Estimates, from a fitted model

Ba1 Ca1 P3 is associated with an ML-estimated Debye temperature of 312 K.
fwiw the ML-estimated Debye temperature of Cu6 Ho1 Si4 is 337 K
Hi all, just a reminder that the ML-estimated Debye temperature Θ_D of HfAs2 (hafnium diarsenide) is 400 K.
KZnH3 / ML-estimated Debye temperature / 315 kelvins
The tabulated ML-estimated Debye temperature of Pd2 S1 Y1 is 230 K.
For comparison, Co1 O7 Pb1 V2 has an ML-estimated Debye temperature of 299 K.
Properties of Si6 Sm1 V6
ML-estimated Debye temperature: 626 K
Typical value at room temperature, ML-estimated Debye temperature of YRu5Ge: 338 K